## hexagonal zinc oxide (112̄0) with a rhombohedral CaSnF₆ (011̄2) overlayer
ML-r2SCAN+rVV10 with HSE06 band edges results
VBM of the film relative to the substrate: -3.40 eV

## I-42d CuAlS2(101) on R-3 CaSnF6(01-12)
ML-r2SCAN+rVV10 with HSE06 band edges results
VBM of the film relative to the substrate: 5.85 eV

## Fm-3m Na2O(111) on Cc BiScO3(010)
ML-r2SCAN+rVV10 with HSE06 band edges results
VBM of the film relative to the substrate: 0.92 eV

## Pnna BiTaO4(110) on I41/a BaAu2O4(110), fit 2
ML-r2SCAN+rVV10 with HSE06 band edges results
VBM of the film relative to the substrate: -0.73 eV

## cubic barium fluoride (111) with a tetragonal Ca₄Bi₂O (001) overlayer
ML-r2SCAN+rVV10 with HSE06 band edges results
VBM of the film relative to the substrate: 6.62 eV

## monoclinic gallium oxide (100) with an orthorhombic SrCaGe (100) overlayer
ML-r2SCAN+rVV10 with HSE06 band edges results
VBM of the film relative to the substrate: 4.07 eV

## cubic gallium arsenide (110) with a cubic potassium sulfide (111) overlayer
ML-r2SCAN+rVV10 with HSE06 band edges results
VBM of the film relative to the substrate: 0.57 eV

## cubic zinc selenide (110) with a monoclinic bismuth scandate (010) overlayer, lattice match 3
ML-r2SCAN+rVV10 with HSE06 band edges results
VBM of the film relative to the substrate: -1.58 eV

## rhombohedral alumina (011̄2) with a tetragonal barium hydride iodide (001) overlayer, lattice match 3
ML-r2SCAN+rVV10 with HSE06 band edges results
VBM of the film relative to the substrate: 1.92 eV

## monoclinic lanthanum disilicate (011) with a tetragonal Rb₂HgO₂ (110) overlayer
ML-r2SCAN+rVV10 with HSE06 band edges results
VBM of the film relative to the substrate: 0.82 eV

## orthorhombic cesium sulfide (101) with a hexagonal Ca₅P₃O₁₂F (112̄0) overlayer
ML-r2SCAN+rVV10 with HSE06 band edges results
VBM of the film relative to the substrate: -3.02 eV

## P4/mbm KAlF4(001) on F-43m SiGe(110), fit 2
ML-r2SCAN+rVV10 with HSE06 band edges results
VBM of the film relative to the substrate: -3.09 eV

## Pnnm FeSe2(101) on P42/mnm SnO2(100)
ML-r2SCAN+rVV10 with HSE06 band edges results
VBM of the film relative to the substrate: 2.61 eV

## hexagonal Al₅C₃N (0001) with a cubic potassium hydride (100) overlayer
ML-r2SCAN+rVV10 with HSE06 band edges results
VBM of the film relative to the substrate: -1.59 eV

## Pm-3m CsCl(110) on I4/mmm Sr4As2O(001)
ML-r2SCAN+rVV10 with HSE06 band edges results
VBM of the film relative to the substrate: -3.90 eV

## cubic cuprous oxide (111) with a cubic neodymium nitride (100) overlayer
ML-r2SCAN+rVV10 with HSE06 band edges results
remark: 4f levels left out
VBM of the film relative to the substrate: 0.49 eV

## Pm-3m ScF3(110) on P6322 BaAl2O4(10-10), fit 2
ML-r2SCAN+rVV10 with HSE06 band edges results
VBM of the film relative to the substrate: -2.80 eV

## cubic cadmium sulfide (110) with a rhombohedral iridium trifluoride (101̄1) overlayer
ML-r2SCAN+rVV10 with HSE06 band edges results
VBM of the film relative to the substrate: 0.31 eV

## tetragonal InGaP₂ (112) [zincblende (110)] with a monoclinic aluminum niobate (110) overlayer
ML-r2SCAN+rVV10 with HSE06 band edges results
VBM of the film relative to the substrate: -3.09 eV

## cubic beryllium sulfide (111)A with a hexagonal boron nitride (0001) overlayer, lattice match 4
ML-r2SCAN+rVV10 with HSE06 band edges results
VBM of the film relative to the substrate: -0.84 eV

## orthorhombic AlGaN₂ (100) [wurtzite (11-20)] with a cubic sodium iodide (100) overlayer
ML-r2SCAN+rVV10 with HSE06 band edges results
VBM of the film relative to the substrate: -0.20 eV

## rhombohedral calcium cyanamide (011̄2) with a cubic sodium chloride (100) overlayer
ML-r2SCAN+rVV10 with HSE06 band edges results
VBM of the film relative to the substrate: -2.17 eV

## Pnma Ba3GeO(010) on Imm2 SrSi6N8(010)
ML-r2SCAN+rVV10 with HSE06 band edges results
VBM of the film relative to the substrate: 2.45 eV

## P42/mnm Bi2MgO6(101) on P21/m ZrS3(001)
ML-r2SCAN+rVV10 with HSE06 band edges results
VBM of the film relative to the substrate: -0.79 eV

## tetragonal copper indium sulfide (103) with a hexagonal molybdenum diselenide (0001) overlayer
ML-r2SCAN+rVV10 with HSE06 band edges results
VBM of the film relative to the substrate: 0.23 eV

## orthorhombic barium carbonate (100) with a tetragonal manganese dioxide (101) overlayer
ML-r2SCAN+rVV10 with HSE06 band edges results
VBM of the film relative to the substrate: 0.45 eV

## orthorhombic RbO (011) with a tin selenide (010) [Cmcm] overlayer, lattice match 2
ML-r2SCAN+rVV10 with HSE06 band edges results
VBM of the film relative to the substrate: 0.19 eV

## cubic boron phosphide (110) with a cubic lead fluoride (111) overlayer
ML-r2SCAN+rVV10 with HSE06 band edges results
VBM of the film relative to the substrate: -2.69 eV

## Fm-3m NaF(100) on Pn-3m Cu2O(111)
ML-r2SCAN+rVV10 with HSE06 band edges results
VBM of the film relative to the substrate: -4.51 eV

## tetragonal copper gallium diselenide (110) with a hexagonal gallium nitride (101̄0) overlayer
ML-r2SCAN+rVV10 with HSE06 band edges results
VBM of the film relative to the substrate: -1.35 eV

## Pa-3 RuTe2(100) on Fm-3m CaO(100)
ML-r2SCAN+rVV10 with HSE06 band edges results
VBM of the film relative to the substrate: 0.08 eV

## tetragonal silver indium selenide (101) with a cubic zirconia (110) overlayer
ML-r2SCAN+rVV10 with HSE06 band edges results
VBM of the film relative to the substrate: -2.35 eV